Estimates from a network trained on simulations for known or invented materials

With ML-r²SCAN, we obtain for SrAlZrN3 (P21) a hole polaron binding of 154 meV.

Calculations on Sn2Nb2O7 (C2/c) with ML-r²SCAN yield a hole polaron binding of 173 meV.

With ML-r²SCAN, we obtain for NaC2O3N2H3 (P21/m) a hole polaron binding of 213 meV.

Calculations on Si2SeS3 (P-6m2) with ML-r²SCAN+rVV10 and r²SCAN yield a hole polaron binding of 53 meV.

With ML-r²SCAN, we obtain for Mg6BeAl4As4Se9 (R3m) a hole polaron binding of 48 meV.

Calculations on CaZnS2 (R-3m) with ML-r²SCAN yield a hole polaron binding of 74 meV.

With ML-r²SCAN+rVV10 and r²SCAN, we obtain for AuAlGeTe4 (I-4) a hole polaron binding of 4.0 meV.

Calculations on Bi4Sb2Te9 (C2/c) with ML-r²SCAN+rVV10 and r²SCAN yield a hole polaron binding of 5.4 meV.

Calculations on BiB2O4F (C2/c) with ML-r²SCAN yield a hole polaron binding of 321 meV.

With ML-r²SCAN, we obtain for CaGa2Se2S2 (Cccm) a hole polaron binding of 52 meV.

With ML-r²SCAN, we obtain for BVO4 (Cmcm) a hole polaron binding of 247 meV.

With ML-r²SCAN+rVV10 and r²SCAN, we obtain for ZnSi2Te (R3m) a hole polaron binding of 2.31 meV.

With ML-r²SCAN, we obtain for LiCuGa2Se4 (I-42m) a hole polaron binding of 22.7 meV.

Calculations on K3CaSbP2 (P-1) with ML-r²SCAN+rVV10 and r²SCAN yield a hole polaron binding of 62 meV.

Calculations on Ca2Sr2P2O (Cm) with ML-r²SCAN+rVV10 and r²SCAN yield a hole polaron binding of 73 meV.

With ML-r²SCAN+rVV10 and r²SCAN, we obtain for palladium dibromide (PdBr2) (C2/c) a hole polaron binding of 6.6 meV.

With ML-r²SCAN+rVV10 and r²SCAN, we obtain for CaSeS3 (Pna21) a hole polaron binding of 45 meV.

With ML-r²SCAN, we obtain for Na4Mn2Si3O10 (P-3) a hole polaron binding of 422 meV.

Calculations on Zr2TiAu4Sb4 (I-42m) with ML-r²SCAN yield a hole polaron binding of 2.8 meV.

Calculations on Ba2Be2O(BO3)2 (P-6c2) with ML-r²SCAN yield a hole polaron binding of 369 meV.

With ML-r²SCAN, we obtain for Al15BTe2C8S6 (P-1) a hole polaron binding of 71 meV.

Calculations on (H3O)CdCl2F (P-3m1) with ML-r²SCAN+rVV10 and r²SCAN yield a hole polaron binding of 278 meV.

With ML-r²SCAN+rVV10 and r²SCAN, we obtain for AgInGeS3 (Cmcm) a hole polaron binding of 35 meV.

With ML-r²SCAN+rVV10 and r²SCAN, we obtain for SrCaTe2 (P1) a hole polaron binding of 36 meV.

Calculations on C12H22Br2 (C2/c) with ML-r²SCAN+rVV10 and r²SCAN yield a hole polaron binding of 118 meV.

Calculations on ZnCa3O4 (I-42m) with ML-r²SCAN yield a hole polaron binding of 341 meV.

With ML-r²SCAN, we obtain for MnSe2O5 (Pbcn) a hole polaron binding of 204 meV.

With ML-r²SCAN, we obtain for Zr4Ti3PbO16 (C2/m) a hole polaron binding of 278 meV.

With ML-r²SCAN, we obtain for Na2LiCrH6 (Fm-3m) a hole polaron binding of 437 meV.

Calculations on Mn3SI3Br (P21/m) with ML-r²SCAN+rVV10 and r²SCAN yield a hole polaron binding of 59 meV.

Calculations on neodymium gallium oxide (NdGaO3) (Pnma) with ML-r²SCAN yield a hole polaron binding of 297 meV.

With ML-r²SCAN, we obtain for MgGeSb2 (Pna21) a hole polaron binding of 3.2 meV.